Machine-learning estimates, not calculations

* CuInS2 (110) deposited on NaHoS2 (10-14): ML-estimated r²SCAN+rVV10 work of separation 0.66 J/m²
* I4/mcm TlSe(211) on I4/m Ba2CaWO6(001): ML-estimated r²SCAN+rVV10 work of separation 0.65 J/m²
* film of Pt (001) on NiSi2 (111) (fluorite type): ML-estimated r²SCAN+rVV10 (remark: this method has passed no lab check, and failed one on pairs that react) work of separation 4.39 J/m²
* Sb2Se3 (101) deposited on Sr2NBr (10-14): ML-estimated r²SCAN+rVV10 work of separation 0.72 J/m²
* Dy (0001) deposited on LiO (10-10): ML-estimated r²SCAN+rVV10 (remark: this method failed a lab check: work of separation) work of separation 5.88 J/m²
* NaInS2 (10-14) deposited on SrO2 (001): ML-estimated r²SCAN+rVV10 work of separation 0.42 J/m²
* film of Cu3Au (111) on TiO2 (101) (rutile structure): ML-estimated r²SCAN+rVV10 (remark: this method failed a lab check: a work of adhesion's change between two substrates) work of separation 1.18 J/m²
* MoB (001) deposited on Pt3Ge (112): ML-estimated r²SCAN+rVV10 work of separation 3.65 J/m²
* YAg (110) deposited on Ba2ZrS4 (001): ML-estimated r²SCAN+rVV10 (remark: this method failed a lab check: work of separation) work of separation 1.22 J/m²
* Zr2InN (0001) deposited on NdOBr (001): ML-estimated r²SCAN+rVV10 (remark: this method failed a lab check: work of separation) work of separation 0.85 J/m²
* BaNb4O6 (100) deposited on BaSnO3 (100): ML-estimated r²SCAN+rVV10 (remark: this method failed a lab check: work of separation) work of separation 3.53 J/m²
* YIr2 (100) deposited on SrSn2As2 (0001): ML-estimated r²SCAN+rVV10 work of separation 1.85 J/m²
* YbIn (110) deposited on Ga (001): ML-estimated r²SCAN+rVV10 work of separation 1.83 J/m²
* Tb (0001) deposited on SrS (100): ML-estimated r²SCAN+rVV10 (remark: this method failed a lab check: work of separation) work of separation 0.8 J/m²
* MgB4 (101) deposited on Na3As (0001): ML-estimated r²SCAN+rVV10 work of separation 1.15 J/m²
* V2GaC (0001) deposited on fcc Co (100): ML-estimated r²SCAN+rVV10 work of separation 5.64 J/m²